compound  symmetry  theory  remark  highest zone-center phonon frequency [cm⁻¹]
GeBr  R-3m  ML-r2SCAN+D4  without LO-TO splitting  311
Na₃ScS₃  C2/c, No. 15  ML-r2SCAN  without LO-TO splitting  360
Sm₈W₉Mo₃O₄₈  R3, No. 146  ML-HSE06  without LO-TO splitting  1058
LiSrB3S6  Cc  ML-r2SCAN+rVV10  without LO-TO splitting  984
Er₃Sc₃Si₁₀  R3m, No. 160  ML-r2SCAN  without LO-TO splitting  439
Li₃TlO₂  Pnma, No. 62  ML-r2SCAN  without LO-TO splitting  611
Ba₆Zn₂₃  C2/m, No. 12  ML-r2SCAN  without LO-TO splitting  197
FeSbO4  Cmmm  ML-r2SCAN+U  without LO-TO splitting  766
Na₂O₂  P6̄2m, No. 189  ML-r2SCAN  without LO-TO splitting  849
orthorhombic perovskite ErAlO₃  -  ML-r2SCAN0  without LO-TO splitting  758
ZnGaAlTe₃O  P1, No. 1  ML-r2SCAN+rVV10  without LO-TO splitting  631
CaGe(PN₄)₂  C2/m, No. 12  ML-r2SCAN+U  without LO-TO splitting  1404
Na₃LiLa₃Mn₆VO₂₀  P1̄, No. 2  ML-r2SCAN+U  without LO-TO splitting  714
BaCaSc₂O₅  Pbam, No. 55  ML-PBE0  without LO-TO splitting  697
CaAl₂HfO₆  Pnnm, No. 58  ML-r2SCAN  without LO-TO splitting  852
RbGeON  Pca21  ML-r2SCAN  without LO-TO splitting  890
Sr₄Zn₃F₁₄  P6̄2m, No. 189  ML-r2SCAN  without LO-TO splitting  479
Cs₃P  P6₃/mmc, No. 194  ML-r2SCAN+rVV10  without LO-TO splitting  161
CaLu5Sc5SiO18  Pc  ML-r2SCAN  without LO-TO splitting  793
Ba₅As₃F  I4/mcm, No. 140  ML-r2SCAN+rVV10  without LO-TO splitting  251
K₃In₂B₉O₁₈  R3̄c, No. 167  ML-r2SCAN  without LO-TO splitting  1554
CdIn₂Te₄  I4̄, No. 82  ML-r2SCAN+rVV10  without LO-TO splitting  177
Cs2KInF6  Fm-3m  ML-r2SCAN  without LO-TO splitting  496
Ba₂AlSn₂F₁₁  P3₂, No. 145  ML-r2SCAN  without LO-TO splitting  628